Properties predicted by machine learning (not first-principles results):

Ca3Pt9GeB2 (0001) surface (P-3m1) / ML-DFT (r2SCAN) / specific surface energy 1.3 J m-2
melt-quenched amorphous SiSbSe (atomic ratio Si:Sb:Se = 5:17:78) / an ML model of a learned potential / density ρ 4.5 g cm⁻³
InAs0.6875P0.3125/InAs0.75Sb0.25 on InAs(001) / ML-HSE06 + spin-orbit coupling (remark: this method failed a lab check) / hole barrier from InAs0.6875P0.3125 into InAs0.75Sb0.25 -0.4 eV
melt-quenched amorphous SbTeSeS (atomic ratio Sb:Te:Se:S = 30:6:13:51) / ML-r²SCAN+D3 (remark: a learned potential made the glass) / E_form -0.1 eV/atom
Cr(110) bonded to scheelite-structured BaWO4(001) / ML-r²SCAN+rVV10 (remark: this method failed a lab check) / work of separation 1.3 J m-2
MnGa5Si8 (P-42m) / ML-DFT (r2SCAN) (remark: without LO-TO splitting) / highest optical phonon frequency at Γ 421 cm⁻¹
melt-quenched amorphous GeTe (atomic ratio Ge:Te = 44:56) / ML-r²SCAN+D3 (remark: a learned potential made the glass) / E_form 0.0 eV/atom
Ca3Nb2O8 (C2/m) / ML-r²SCAN+rVV10 / m_e* 2.1 m_0